Properties predicted by machine learning for materials that may not exist (not simulated directly).

At the ML-r²SCAN+rVV10 level, amorphous Cr62Ta22B16 oxide (remark: a learned potential made the glass) shows a Young's modulus of 53 GPa.